# A fitted model's guesses for possibly hypothetical materials

crystal; space group; method; phonon-limited resistivity at 300 K [μΩ cm]
CaMg2Pd; Cmcm, No. 63; ML-r²SCAN; 13
EuOs2As2; Pmma, No. 51; ML-GGA-PBEsol; 63
MgIn2B2; Fddd; ML-r²SCAN; 18
DyCdGa; P-62m, No. 189; ML-r²SCAN; 42
Cu3Au-type MgPt3; -; ML-PBEsol + spin-orbit coupling; 16
Ta4Re6Os4W6C15; R3, No. 146; ML-r²SCAN; 44
Rh3Zn2Bi; P4/mmm; ML-GGA-PBEsol; 12
Fe3Ni4; P-3m1, No. 164; ML-GGA-PBEsol; 3.1